{"formula": "orthorhombic lead zinc cobalt fluoride PbZnCo2F8", "sg": "Cmmm, no. 65", "case": "300 K", "xc": "ML-r²SCAN+U", "isochoric heat capacity [MJ/(m³ K)]": 2.7}
{"formula": "SrGaN3", "sg": "P1", "case": "at 300 K", "xc": "ML-r²SCAN", "isochoric heat capacity [MJ/(m³ K)]": 2.1}